## FeRh2 (I4/mmm), (001) surface
ML-r2SCAN meta-GGA results
WF: 4.7 eV

## junction between La0.5Bi0.5ScO3 and KTa0.75Nb0.25O3 grown on BaTiO3(001)
an ML model of a dielectric-dependent hybrid with spin–orbit coupling results
remark: this method failed a lab check
conduction-band offset (KTa0.75Nb0.25O3 minus La0.5Bi0.5ScO3): -1.3 eV